Machine-learning estimates, not calculations

Formula  Method  Remark  Work of separation [J m-2]
Pm-3n Nb3Au(111) on Fm-3m Cu(110)  surrogate r2SCAN+rVV10  -  4.1
Cu(111) on top of rock salt-structured VC(001)  surrogate r2SCAN+rVV10  this method has passed no lab check, and failed one on pairs that react  2.5
P42/mnm MoO2(100) on Cmcm Fe3Al2Si4(010)  surrogate r2SCAN+rVV10  -  2.1
tetragonal CuAu(001)/cubic ScSe(100) interface  surrogate r2SCAN+rVV10  -  1.6
cubic Nb3Sn(110)/monoclinic PbTi3O7(100) interface  surrogate r2SCAN+rVV10  this method failed a lab check: work of separation  2.3
Pm-3m Ba3SnO(110) on Pnma K2SO4(001)  surrogate r2SCAN+rVV10  this method failed a lab check: work of separation  0.9
tetragonal CoPt(100)/cubic LaRh2(100) interface  surrogate r2SCAN+rVV10  -  3.7
Na(110) on top of wolframite-structured InTaO4(−111)  surrogate r2SCAN+rVV10  this method failed a lab check: a work of adhesion's change between two substrates  1.5
rhombohedral PdCoO2(0001)/tetragonal Zr3Te(101) interface  surrogate r2SCAN+rVV10  -  4.5
Ga(010) on top of calcium hexaboride-structured YB6(111)  surrogate r2SCAN+rVV10  this method has passed no lab check, and failed one on pairs that react  1.2
TaN(11-20) (P-6m2)/hexagonal Tc(0001) interface  surrogate r2SCAN+rVV10  -  4.4
cubic FeRh(100)/hexagonal YGa2(11-20) interface  surrogate r2SCAN+rVV10  -  3.2
Fm-3m Pd(110) on Fm-3m Rh(110)  surrogate r2SCAN+rVV10  -  5.3
AgMg(110) on top of ilmenite-structured MgTiO3(10−14)  surrogate r2SCAN+rVV10  this method failed a lab check: a work of adhesion's change between two substrates  0.8
tetragonal SrMoO4(001)/tetragonal BaMoO4(112) interface  surrogate r2SCAN+rVV10  -  0.9
orthorhombic VB(001)/orthorhombic Nb2B3(010) interface  surrogate r2SCAN+rVV10  -  4.6